A fitted model's guesses for real and hypothetical materials (not calculations):

Q: What does ML-r2SCAN and r2SCAN+rVV10 give for HfSeS [P2$_{1}$2$_{1}$2$_{1}$]?
A: The ionic permittivity is 15.1.

Task: estimate the ML-r2SCAN+U and HSE06 result for YIn(BO3)2 [C2221].
Answer: ionic permittivity 6.9

Task: estimate the ML-r²SCAN result for AgBiO$_{2}$ [I$\bar{4}$2d].
Answer: ionic permittivity 13.1

Task: estimate the ML-r²SCAN result for Ba6NpO8 [Fm-3m].
Answer: ionic permittivity 18.6

Task: estimate the ML-r2SCAN and r2SCAN+rVV10 result for CaPoSO$_{2}$ [I2$_{1}$3].
Answer: ionic permittivity 19.3

Task: estimate the ML-r²SCAN result for Sr$_{2}$V$_{2}$PNO$_{12}$ [P3].
Answer: ionic permittivity 7.9

Task: estimate the ML-r2SCAN and r2SCAN+rVV10 result for NaAlSe$_{2}$ [R$\bar{3}$m].
Answer: ionic permittivity 7.6

Task: estimate the ML-r2SCAN and r2SCAN+rVV10 result for BaCa$_{3}$Sb$_{2}$O [I4mm].
Answer: ionic permittivity 9.5

Q: What does ML-r²SCAN give for Ni2Sb2O7 [Fd-3m]?
A: The ionic permittivity is 9.7.

Task: estimate the ML-PBEsol+U result for TlMn7O12 [Im-3].
Answer: ionic permittivity 17.8

Q: What does ML-r²SCAN give for lead hexafluorozirconate (PbZrF$_{6}$) [P2$_{1}$/c]?
A: The ionic permittivity is 14.8.

Q: What does ML-r²SCAN give for AgNbO$_{2}$F$_{2}$ [P2$_{1}$/c]?
A: The ionic permittivity is 15.7.